## K3 Nb2 O14 Sn4 Y3 in R-3m, at 300 K
ML-DFT-r2SCAN results
isotopically pure lattice thermal conductivity: 2.91 W/(m K)

## Nd3 O7 Pa1 in C2221
ML-DFT-r2SCAN results
electronic permittivity by r2SCAN: 4.34

## Hg2 O7 Se1 Zn6 in P31
ML-DFT-r2SCAN results
mean lattice thermal conductivity with one isotope of each element at 300 K by the Boltzmann equation in r2SCAN: 1.92 W/(m K)

## Cmcm ScGe2(010) on Ia-3 In2O3(110)
ML-r2SCAN+rVV10 with HSE06 band edges results
remark: this method failed a lab check
electron barrier: -0.52 eV

## Ga1 Na1 O8 Se2 in C2/m, (001)-oriented surface
ML-DFT-r2SCAN results
ionization potential: 6.62 eV

## Ca2 O5 Sc2 in Pnma
ML-DFT-r2SCAN results
electron effective mass: 1.06 m_e

## film of Fe(110) on berlinite-type AlPO4(10−12)
ML-r2SCAN+rVV10 results
remark: this method failed a lab check
work of separation: 1.08 J/m²

## Mo3 N3 P6 Ti12 V1 in P-4m2
ML-DFT-r2SCAN results
formation energy: -1.25 eV/atom

## Ag2 Cu2 Ge1 O5 in P2/c
ML-r2SCAN+rVV10 results
predicted band gap: 0.59 eV

## amorphous Ag7Se80Zr13
ML-DFT-r2SCAN results
remark: a learned potential made the glass
static dielectric constant: 15.3

## VC10O6N3H8 in C2, (110)-oriented surface
ML-r2SCAN+rVV10 results
ionization potential: 6.70 eV

## ScHf7O12 in Pca21, (010) surface
ML-DFT-r2SCAN results
surface energy: 1.45 J/m2

## orthorhombic AlInN2(100) [wurtzite (11-20)] with an orthorhombic YF3(010) overlayer
ML-r2SCAN+rVV10 with HSE06 band edges results
valence offset (film less substrate): -4.74 eV

## In1 Mg1 Sm3 in I4mm, (110)-oriented surface
ML-r2SCAN+rVV10 results
surface energy: 1.08 J/m2

## Ag2 Al1 Ga4 in R-3m
ML-DFT-r2SCAN results
shear modulus: 16.6 GPa

## Nb7Cu2As3S16O8 in P312
ML-DFT-HSE06 results
predicted band gap: 1.58 eV

## Ge1 Ti1 in Cmme, neutral Ti vacancy (V_Ti), Ti-rich
ML-DFT-r2SCAN results
formation energy: 2.18 eV

## a-Al38.6Zr1.2O60.2
ML-DFT-r2SCAN results
remark: a learned potential made the glass
static dielectric constant: 8.9

## Ge/MgS0.875Se0.125 heterojunction (substrate: GaAs(001))
ML-HSE06+SOC results
remark: this method failed a lab check
electron barrier from the first layer into the second: 0.46 eV

## Ge1 Mo1 O10 V2 in R-3m, (11-29)-oriented surface, from the bulk band edges
ML-r2SCAN+U results
ionization potential: 9.30 eV

## strontium trisulfide in Aea2, N substitutional on S (N_S), in the growth that favours it most
ML-r2SCAN+rVV10 with HSE06 band edges results
remark: further charges may be stable
formation energy with Fermi level in mid gap: 2.63 eV

## Cu1 Fe3 O15 Sc2 V3 in C2, at 300 K
ML-r2SCAN+U results
isotopically pure lattice thermal conductivity: 2.55 W/(m K)

## GaP0.8125Sb0.1875/Al0.375Ga0.625P heterojunction (substrate: GaAs(001))
ML-HSE06+SOC results
remark: this method failed a lab check
hole barrier from the first layer into the second: 0.51 eV

## C12H12Br2PdAt2O2 in P-1, As substitutional on O (As_O)
ML-r2SCAN+rVV10 with HSE06 band edges results
remark: further charges may be stable
transition level above valence band (0/-1): 1.81 eV

## Mg2ZnTe3 in Cc, Mg vacancy, in the growth that favours it most
ML-r2SCAN+rVV10 with HSE06 band edges results
remark: further charges may be stable
formation energy with Fermi level in mid gap: 1.05 eV

## orthorhombic GeSe(001) with an orthorhombic BeSiN2(010) overlayer
ML-r2SCAN+rVV10 with HSE06 band edges results
valence offset (film less substrate): -2.19 eV

## La3GaN in P-4m2, neutral N vacancy, N-rich
ML-DFT-r2SCAN results
formation energy: 3.78 eV

## amorphous Sm0.5P0.5O1.45N0.36 on 4H-SiC
ML-r2SCAN with hybrid band edges results
remark: a learned potential made the glass; this method failed a lab check; 4f levels left out
electron barrier: 2.09 eV

## K4 Pu3 S8 U1 in R-3m
ML-DFT-r2SCAN results
plasma frequency: 0.27 eV

## As1 Ga2 Pd3 in Cmc21
ML-DFT-r2SCAN results
bulk modulus: 132 GPa

## amorphous Hf71Na19Ba10 oxide
ML-DFT-r2SCAN results
remark: a learned potential made the glass
static dielectric constant: 16.2

## Sb(0001)/ML WSe2 contact
ML-r2SCAN+rVV10 results
unrelaxed work of separation: 0.26 J/m²